{"formula": "CaTiO3/NaSbO3 interface on a (001) SrTiO3 substrate", "xc": "an ML model of a dielectric-dependent hybrid + SOC", "remark": "this method failed a lab check", "conduction band offset ΔEc (positive if lower in CaTiO3) [eV]": -1.43}
{"formula": "BaZr0.25Ti0.75O3/NaSbO3 interface on a (001) Ca0.5Pb0.5Zr0.5Hf0.5O3 substrate", "xc": "an ML model of a dielectric-dependent hybrid + SOC", "remark": "this method failed a lab check", "conduction band offset ΔEc (positive if lower in BaZr0.25Ti0.75O3) [eV]": -1.31}